Machine-learning estimates, not calculations

Calculations on the R-3m PtCoO2(0001)/Im-3m Na(100) interface with ML-r2SCAN+rVV10 yield an ideal work of separation of 3.57 J m⁻².